# Values estimated by a neural network for possibly hypothetical materials (not calculations)

ML-r²SCAN+D3 predicts that glassy GeSiSbTeSe (atomic ratio Ge:Si:Sb:Te:Se = 35:4:4:7:50) (remark: a learned potential made the glass) has an E_form of -0.2 eV per atom.
ML-DFT-r2SCAN predicts that NaSb(BO3)2 (P2/m, #10) has a mh* of 5 mₑ.